Machine-learning estimates, not calculations

Formula & Symmetry & System & Functional & Remark & Result \\
\hline
beta-SiC & - & Sr on the Si sublattice in the first coordination shell of substitutional Pd on the C site & surrogate HSE06 & shallow levels aren't counted & +3/+2 thermodynamic level below the CBM 2.14 eV \\
monoclinic HfO2 & P21/c & Cu interstitial adjacent to an extra Li atom between lattice sites & ML-HSE06 & shallow levels aren't counted & +4/+3 level below the conduction band minimum 5.23 eV \\
monoclinic ZrO2 & - & nearest-neighbor pair of a Fe atom at an interstitial site and a missing O atom & ML-estimated HSE06 & shallow levels aren't counted & +2/+1 thermodynamic level below the CBM 1.63 eV \\
diamond cubic Si & Fd-3m & S on Si's site next to interstitial vanadium (V, which isn't a vacancy) & ML-HSE06 & shallow levels aren't counted & (1+/0) level's depth below the conduction band minimum 0.22 eV \\